| compound | space group | system | method | remark | result |
|---|---|---|---|---|---|
| In0.1875Al0.8125As/In0.4375Ga0.5625As on In0.5625Ga0.4375P(110) | - | - | ML-HSE06 + spin-orbit coupling | this method failed a lab check | VBO (In0.1875Al0.8125As relative to In0.4375Ga0.5625As) -0.55 eV |
| BiAs | Pnma | - | ML-r²SCAN | - | bulk elastic modulus 26.6 GPa |
| A15 molybdenum | - | dilute limit of S doping | ML-r²SCAN | - | ΔH_sol (elemental solute reference) 0.64 eV |
| Ca2MnTeO6 | P21/c | - | ML-HSE06 | - | optical permittivity ε_opt 3.71 |